| crystal | symmetry | system | functional | remark | result |
|---|---|---|---|---|---|
| Cu(111)/C54-structured TiSi2(010) interface | - | - | ML-r2SCAN+rVV10 | this method failed a lab check | reversible work per unit area to separate the interface into two free surfaces 3.07 J/m2 |
| GeAgIn | Pnma | (001) surface | ML-RPBE | - | RPBE adsorption energy of OH 0.21 eV |
| solid solution of lanthanum in tungsten at a temperature of 550 K | - | - | ML-r2SCAN | - | GB segregation free energy -2.70 eV |
| solid solution of barium in copper at a temperature of 850 K | - | - | ML-r2SCAN | - | GB segregation free energy -2.26 eV |